Estimates, from a fitted model

For each compound: ML-estimated direct bandgap [eV]; ML-estimated shear modulus [gigapascals]; ML-estimated thermal conductivity κ [W/(m K)]; ML-estimated bandgap [electron-volts]; ML-estimated formation enthalpy [eV/atom]
CaSbW2O8, 3.88 34 1.77 3.53 -2.32
CoS6Ta2, 0.61 29 7.7 0.79 -0.96
SnSb₆Te₁₀, 0.25 18 0.78 0.32 -0.16
HfBr₃, 0.91 10 6.2 1.08 -1.56
CdAg4S3, 1.39 15 0.378 1.30 -0.26
EuErAgS₃ (Pnma, no. 62), 1.87 30 1.15 2.00 -1.86
Ge₀.₀₁Si₀.₉₉S₀.₉₈, 1.89 21 6.4 1.68 -0.57
Rb₃Nd₂Sc₇O₁₅, 5.44 61 2.20 4.96 -3.49
CaB12, 1.27 170 40.6 0.91 -0.27
RbBiW₂O₈, 3.56 36 1.36 3.29 -2.05
TiSe₃, 0.75 23 2.08 0.53 -1.01
Rb₃Bi₂Cl₉, 3.76 7.8 0.375 3.02 -1.58
Pr₆Ta₄O₁₉, 4.90 70 2.08 4.18 -3.56
ordered HgS₂.₅Te₀.₅Sn₂, 1.28 15 0.62 1.14 -0.39
GeS₀.₄₁Se₀.₅₉, 1.33 21 1.40 1.33 -0.32
SrRb₄S₃, 3.53 10 1.42 3.07 -1.51
BaTiN₂, 1.85 49 5.4 1.64 -1.48
SnTe₃, 0.50 13 3.62 0.51 -0.17
NaSrN (P6₃/mmc, no. 194), 1.74 31 3.16 1.29 -0.38
Ca₃GaN₃, 2.17 51 4.28 1.80 -0.94
Bi₂Te₁.₇₅Se₁.₂₅, 0.21 19 1.07 0.24 -0.21
Zn₃FeP₃, 0.95 49 3.47 0.89 -0.38
InAs₀.₉₇Bi₀.₀₃, 0.53 28 11.6 0.33 -0.27
FNdPt, 2.06 47 7.4 1.49 -2.52